Machine-learning estimates for possibly hypothetical materials:

With ML-r2SCAN meta-GGA, we obtain for a neutral vacancy on the O sublattice in Sr₈Nb₇O₂₄ (P3m1, #156) (O-rich chemical potentials) an E_f of 5.8 eV.

Calculations on AsPtIn (F4̄3m, #216) with ML-r2SCAN meta-GGA yield an E_f of -0.3 eV atom⁻¹.

With ML-r2SCAN meta-GGA, we obtain for the (10-1) surface of Sr2BiVO6 (R-3) a γ_surf of 0.5 J/m^2.

Calculations on Mg and Sn on each other's sites in MgSnO3 (R-3) (charge: 0) with ML-r2SCAN meta-GGA yield a site-exchange energy for two neighboring atoms of 1.3 eV.